# Output of a DFT surrogate for real and hypothetical materials

Q: What does ML-hybrid DFT (HSE06) give for a P dopant on a Si site in Ag10Si4O13 (P-1, No. 2) (remark: further charges may be stable)?
A: The transition level above valence band (+1/0) is 1.61 eV.

Task: estimate the ML-r²SCAN with HSE06 band edges result for Al on Mg's site in SrMg2N2 (P-3m1) (remark: further charges may be stable).
Answer: transition level above valence band (+1/0) 2.93 eV

Task: estimate the ML-r²SCAN+rVV10 with HSE06 band edges result for a Se-on-Cd antisite defect in ordered Cd0.5Zn0.5Se (Cm, No. 8) (remark: further charges may be stable).
Answer: transition level above valence band (+1/0) 0.44 eV

Q: What does ML-hybrid DFT (HSE06) give for a N dopant on a Si site in Zn2Si2As3P (C2, No. 5) (remark: further charges may be stable)?
A: The transition level above valence band (+1/0) is 0.67 eV.